Surrogate-model predictions

At the ML-estimated r2SCAN+rVV10 level, the YRh2 (111)/IrO2 (101) interface shows a work of separation (WoS) of 4.58 J/m^2.

According to ML-estimated r2SCAN+rVV10, the ErMg (111)/RbN3 (001) interface (remark: this method failed a lab check: work of separation) has a work of separation (WoS) of 1.52 J/m^2.